Output of a DFT surrogate for possibly hypothetical materials (not calculations):

Ca2ZnInH2C4N5 (P2_1/m, no. 11)
functional: ML-r2SCAN+rVV10 and r2SCAN
highest polar LO phonon frequency: 2946 cm⁻¹

AuNdO3 (R-3, no. 148)
functional: ML-r²SCAN
average LO phonon energy: 48 meV

Ce2RuZn3Ga4 (P-4m2)
functional: ML-r²SCAN
Debye characteristic temperature: 301 K

Sr2O(OH)2 (P-3m1, no. 164)
functional: ML-r2SCAN+rVV10 shifted to the HSE06 gap
refractive index at 589 nm: 1.7

BiBa2InO6 (R3, no. 146)
functional: ML-r²SCAN
conduction-band polaron binding energy: 69 meV

Hf4WPd5 (P4/mmm, no. 123)
functional: ML-r²SCAN
solar absorptance α_s (opaque): 38 %

LiSi8As3 (P2_1/m, no. 11)
functional: ML-r2SCAN+SOC
linear spin-splitting coefficient for holes: 0.000 eV Å

CsSb3O6 (P2_1/c, no. 14)
functional: ML-r2SCAN+SOC
VB spin splitting: 0.0 meV

MnAl8 (I4/mmm, no. 139)
functional: ML-r²SCAN
spin polarization at the Fermi level: -7 %

GeH2Se (Pnna, no. 52)
functional: ML-r2SCAN+rVV10 shifted to the HSE06 gap
direct optical absorption coefficient α at λ = 589 nm: 0 per μm

Na6C3TeS2 (C2/m)
functional: ML-r²SCAN
binding energy per atom relative to free atoms (SOC included): 3.7 eV/atom

Ta9NiIr2 (P4/mmm)
functional: ML-r²SCAN
spin polarization of the current: -7 %